compound  theory  remark  ΔE_f [eV/atom]
amorphous Sn7P85S8  ML-r2SCAN+rVV10  a learned potential made the glass  0.0
amorphous La11.1Hf10Ba9.6Ti7.7O61.6  ML-r2SCAN+rVV10  a learned potential made the glass  -3.6
amorphous iron-cobalt-boron (58 at.% Fe, 20 at.% Co and 22 at.% B)  ML-r²SCAN  a learned potential made the glass  0.0
amorphous Si16.9Y6.9Hf5.5Ti5.2O65.5  ML-r2SCAN+rVV10  a learned potential made the glass  -3.3
amorphous Co53B19Ta28  ML-r²SCAN  a learned potential made the glass  -0.1
amorphous In74Zn19Si7 oxide  ML-r2SCAN+rVV10  a learned potential made the glass  -1.8
amorphous In82La18 oxide  ML-r2SCAN+rVV10  a learned potential made the glass  -2.1
amorphous Pb42.9Si4.8O52.4  ML-r2SCAN+rVV10  a learned potential made the glass  -1.5
amorphous Hf17.8Zn15.8Si5O61.4  ML-r2SCAN+rVV10  a learned potential made the glass  -2.9
amorphous cobalt-iron-boron (39 at.% Co, 25 at.% Fe and 36 at.% B)  ML-r²SCAN  a learned potential made the glass  0.0
amorphous W49Te28Se23  ML-r2SCAN+rVV10  a learned potential made the glass  0.0
amorphous Ge9S67Se24  ML-r2SCAN+rVV10  a learned potential made the glass  0.0
amorphous silicon-antimony-tellurium (30 at.% Si, 7 at.% Sb and 63 at.% Te)  ML-r2SCAN+rVV10  a learned potential made the glass  0.0
amorphous Nb52Ti32Hf16 oxide  ML-r2SCAN+rVV10  a learned potential made the glass  -3.1
amorphous Sr21Zr19.4O59.7  ML-r2SCAN+rVV10  a learned potential made the glass  -3.5
amorphous SiBN:H (26 at.% Si, 13 at.% B, 49 at.% N and 12 at.% H, mass density 2.375 g cm⁻³)  ML-r2SCAN+rVV10  a learned potential made the glass  -0.9